Estimated by a model fitted to DFT

- zircon, ZrSiO4, Ge_Si-Ge_Si complex: surrogate HSE06 (remark: shallow levels aren't counted) thermodynamic +1/0 level above the valence band 0.23 eV
- zinc-blende SiGe in F-43m, arsenic at a silicon site paired with a Na_i interstitial, an ordered alloy: ML-estimated HSE06 (remark: shallow levels aren't counted) energy of the +2/0 transition above the valence band top 0.85 eV